# Estimates from a network trained on simulations for real and hypothetical materials (not calculations)

Calculations on the GaAsSb (Sb fraction 0.75)–InGaP (In fraction 0.4375) heterointerface, pseudomorphic on In0.375Al0.625As(001) with ML-HSE06 + spin-orbit coupling (remark: this method failed a lab check) yield an electron barrier from the first layer into the second of -0.12 eV.